{"formula": "Ti6Pd7Mg16", "sg": "Fm-3m", "case": "(331) surface", "xc": "ML-r2SCAN+rVV10", "surface energy [J/m²]": 1.42}
{"formula": "Sr4AsTe2Br", "sg": "I4/mmm", "case": "neutral missing Br atom, Br-rich", "xc": "ML-r2SCAN+rVV10", "formation energy [eV]": 4.46}
{"formula": "c-BN(110)/HfRh interface", "xc": "ML-r2SCAN with HSE06 band edges", "remark": "this method failed a lab check", "electron barrier [eV]": 3.03}
{"formula": "ordered LiMnSe0.5S1.5", "sg": "F-43m", "case": "neutral missing Se atom, Se-rich", "xc": "ML-r2SCAN+rVV10", "formation energy [eV]": 1.24}
{"formula": "Sc(0001) contact to monolayer arsenene", "xc": "ML-r2SCAN+rVV10 with HSE06 band edges", "remark": "this method failed a lab check", "electron barrier [eV]": 1.18}
{"formula": "amorphous SiO2/HfO2 gate stack with 75% Ga–25% Ca oxide dipole layer", "xc": "ML-r²SCAN", "remark": "a learned potential made the glass; this method failed a lab check; the HfO2 is largely crystalline", "threshold shift [V]": -0.215}
{"formula": "ScAg2Ga intermetallic", "sg": "P4/mmm", "case": "(111) surface plane", "xc": "ML-r²SCAN", "work function [eV]": 4.05}
{"formula": "TbZrB (terbium zirconium boride)", "sg": "P4/nmm", "xc": "ML-r2SCAN+rVV10", "bulk modulus [GPa]": 85}